Output of a DFT surrogate for materials that may not exist (not first-principles results):

We ran ML-r2SCAN on YInSi (P-6m2, #187) and found that its worst-axis ρ_0λ is 46.4 ×10⁻¹⁶ Ω m². When ZnV2O6 (Pmna) is calculated with ML-r2SCAN, the estimated dE_g^dir/d ln V is 2.08 eV.